Approximate values: calculated results with some random noise added.

For the valence-band offset (phosphorene minus MoTeS) of a MoTeS/phosphorene heterobilayer (remark: this method failed a lab check: barrier for holes), approximate r2SCAN+rVV10 with HSE06 band edges yields about 0.7 eV.
Approximate DFT (r2SCAN) puts the upper-bound estimate of the three-dimensional migration energy barrier for He migration by the interstitial mechanism in GeO2 (P3121, α-quartz, charge 0) at about 0.5 eV.
When a Ba3P4(110)/PbZrO3(001) stack is treated with approximate r2SCAN+rVV10 with HSE06 band edges, the valence-band offset (Ba3P4 minus PbZrO3) is about 1.85 eV.
For a system consisting of Si migration by the interstitial mechanism in CdTe (F-43m, zinc-blende, charge 0), the approximate DFT (r2SCAN) 3D migration barrier is 0.56 eV.
Question: For the second variant of the (10-12) grain boundary in ruthenium with carbon both occupying interstice 3 and substituting for the loosely packed host atom, what is the per-defect segregation energy in approximate r2SCAN (Ansatz, on a learned potential's structure, mesh ang: 45)? Answer: 0.16 eV.
For reference, the approximate PBE0 E_b (energy released on pairing) for Sr_{Zr}′′ + Sr_{Zr}′′ ⇌ (Sr_{Zr}-Sr_{Zr})′′′′ for the Sr-Sr pair (SrZr–SrZr) in monoclinic ZrO2 is about -0.75 eV.
With approximate DFT (r2SCAN), the (+/0) defect level above the top of the valence band for the Be-Y pair (BeAl–YAl) in wurtzite AlN (remark: the host may rearrange around Be_Al–Y_Al(+1)) is -0.09 eV.
Evaluating the E_b (energy released on pairing) for neutral pair from neutral constituents for the S-vacancy pair (SN–VB) in cubic BN (No. 216) (remark: S_N–v_B(0) has rearranged away from the named sites) with approximate hybrid DFT (HSE06) gives about 7.34 eV.
Checked the approximate r2SCAN+rVV10 with HSE06 band edges valence-band offset (arsenene minus HfSSe) for a HfSSe/arsenene heterobilayer (remark: this method failed a lab check: barrier for holes) and got 0.65 eV.
With the approximate DFT (r2SCAN) functional, the segregation energy at the most favorable site for the Cu host with Cl solute at T = 650 K works out to -1.33 eV.
Approximate hybrid DFT (HSE06) puts the 3D migration barrier for N_{i} diffusion in bixbyite Sc2O3 (q=-3) (remark: In r2SCAN a form with the displaced host atom further from the guest, or the host further rearranged, lies up to 0.3 eV below the lowest compact form) at about 2.3 eV.
For Ge on Al's site next to a vacancy of N in wurtzite AlN (P63mc), the E_b (energy released on pairing) for Ge_{Al}^• + V_{N}^•• ⇌ (Ge_{Al}-V_{N})^••• expected from approximate PBE0 is about -0.95 eV.
[approximate DFT (r2SCAN)] The E(solute at interface) − E(solute in bulk In0.5Al0.5P) for substitutional Sb on the P site at the In0.5Al0.5P/In0.5Ga0.5P(001) interface (1.55 x 10^14 cm^-2) is about -0.18 eV.
